Rough figures, taken from calculations and perturbed at random

monoclinic HfO2 (P21/c), O vacancy; approximate HSE06; transition level below conduction band (-1/-2): 0.47 eV
wurtzite AlN, complex of a Ca atom occupying an Al site and a missing N atom; approximate HSE06; ε(-1/-2) − E_V: 5.01 eV